Machine-learning estimates, not calculations

[surrogate r2SCAN+rVV10] Ta2Te3 (20-1)/HfTe2 (0001) stack: W_sep = 0.26 J m⁻²
[surrogate r2SCAN+rVV10] GaSb (110)/AgInSe2 (101) stack: W_sep = 0.66 J m⁻²
[surrogate r2SCAN+rVV10] Fm-3m YSe(100) on Im-3m V(100): W_sep = 1.94 J m⁻²
[surrogate r2SCAN+rVV10] P-4m2 AlGaAs2(100) [zincblende (110)] on I4/mmm Bi2O2Se(112): W_sep = 1.03 J m⁻²
[surrogate r2SCAN+rVV10] V2C (010)/Cd (0001) stack: W_sep = 2.04 J m⁻²
[surrogate r2SCAN+rVV10] P63/mmc Ti2GaC(10-10) on P63/mmc Be(0001): W_sep = 1.94 J m⁻²
[surrogate r2SCAN+rVV10] PaN (111)/Ti2GaC (10-10) stack: W_sep = 2.4 J m⁻²
[surrogate r2SCAN+rVV10] ScB2 (10-11)/SnF4 (001) stack (remark: this method failed a lab check: work of separation): W_sep = 1.96 J m⁻²
[surrogate r2SCAN+rVV10] Pt2B (0001)/PbCl2 (001) stack (remark: this method failed a lab check: work of separation): W_sep = 0.93 J m⁻²
[surrogate r2SCAN+rVV10] B6O (01-12)/Bi2O3 (010) stack: W_sep = 1.21 J m⁻²
[surrogate r2SCAN+rVV10] Mg (10-11)/ZnAl2O4 (110) stack (remark: this method failed a lab check: work of separation): W_sep = 1.57 J m⁻²
[surrogate r2SCAN+rVV10] CoSi (100)/LaCu2 (0001) stack: W_sep = 2.93 J m⁻²
[surrogate r2SCAN+rVV10] Al (100)/LaOF (001) stack (remark: this method failed a lab check: work of separation): W_sep = 0.94 J m⁻²
[surrogate r2SCAN+rVV10] Fm-3m Cu(100) on P21/m Nb2Se3(10-1): W_sep = 1.4 J m⁻²
[surrogate r2SCAN+rVV10] Ti-terminated Ti2SnC (0001) (211 MAX structure)/Ti (0001) interface (remark: this method has passed no lab check, and failed one on pairs that react): W_sep = 4.39 J m⁻²
[surrogate r2SCAN+rVV10] Zr (10-10)/W5Si3 (101) stack: W_sep = 4.47 J m⁻²
[surrogate r2SCAN+rVV10] VTc (110)/Pd7Se2 (001) stack: W_sep = 3.76 J m⁻²
[surrogate r2SCAN+rVV10] ScSi (001)/K (110) stack: W_sep = 0.72 J m⁻²
[surrogate r2SCAN+rVV10] TaRuSb (110)/monoclinic Al2O3 (100) stack: W_sep = 0.62 J m⁻²
[surrogate r2SCAN+rVV10] Nb3B4 (001)/Ra (100) stack: W_sep = 1.08 J m⁻²
[surrogate r2SCAN+rVV10] Cs (110)/ZrPtGe (101) stack: W_sep = 1.04 J m⁻²
[surrogate r2SCAN+rVV10] Zr5Te4 (100)/VRh3 (110) stack: W_sep = 2.95 J m⁻²
[surrogate r2SCAN+rVV10] NiB (010)/SiC2N4 (100) stack (remark: this method failed a lab check: work of separation): W_sep = 0.82 J m⁻²
[surrogate r2SCAN+rVV10] I4/mmm Gd2BiO2(001) on I4/mmm La2BiO2(103): W_sep = 1.66 J m⁻²
[surrogate r2SCAN+rVV10] TiSe2 (0001)/CdTe (111)B stack (remark: this method failed a lab check: work of separation): W_sep = 0.35 J m⁻²
[surrogate r2SCAN+rVV10] Ca4P2O (001)/SiO2 (110) [I-42d] stack: W_sep = 1.91 J m⁻²
[surrogate r2SCAN+rVV10] I4/mmm TiAl3(001) on Fm-3m ScB12(100): W_sep = 4.5 J m⁻²
[surrogate r2SCAN+rVV10] AgCl (110)/CaF2 (110) stack: W_sep = 0.73 J m⁻²
[surrogate r2SCAN+rVV10] La-terminated La2SiO5 (010) (X1 oxyorthosilicate structure)/Sn (100) interface (remark: this method failed a lab check: a work of adhesion's change between two substrates): W_sep = 0.71 J m⁻²
[surrogate r2SCAN+rVV10] NiGe (011)/PdGa (100) stack: W_sep = 2.07 J m⁻²
[surrogate r2SCAN+rVV10] In (001)/HoN (100) stack (remark: this method failed a lab check: work of separation): W_sep = 1.23 J m⁻²
[surrogate r2SCAN+rVV10] VH2 (111)/hexagonal Co (10-10) stack: W_sep = 3.63 J m⁻²